Rough figures, taken from calculations and perturbed at random

Q: What does approximate HSE06 give for the first-neighbour pair formed by N at a site normally held by O and substitutional Ti on the Hf site in polar orthorhombic HfO2?
A: The binding energy (positive if they attract) (N_O(-1) + Ti_Hf(0) → N_O–Ti_Hf(-1)) is 0.1 eV.

Task: estimate the approximate HSE06 result for the first-neighbour pair formed by Zr at a site normally held by Al and Mg substituting for Al in alpha-Al2O3 [R-3c].
Answer: stabilization energy of the pair in Mg_Al(-1) + Zr_Al(-1) → Mg_Al–Zr_Al(-2) -0.2 eV